Machine-learning estimates, not calculations

## interface between Na(110) and rock salt-type VN(001)
estimated r2SCAN+rVV10 results
remark: this method has passed no lab check, and failed one on pairs that react
interfacial cleavage energy: 0.9 J m-2